A fitted model's guesses for real and hypothetical materials:

We ran ML-r²SCAN on La6GeAl2 (P-62m, no. 189) and found that its modulus of rigidity (G) is 19 GPa.
We ran ML-r2SCAN+U on BeSn11O20 (beryllium tin oxide) (R32, no. 155) and found that its modulus of rigidity (G) is 51 GPa.
When Ir3PtP2 (I41md) is calculated with ML-r²SCAN, the modulus of rigidity (G) is 95 GPa.
We ran ML-r²SCAN on CrPt9Sb2 (chromium platinum antimonide) (P4/mmm, no. 123) and found that its modulus of rigidity (G) is 53 GPa.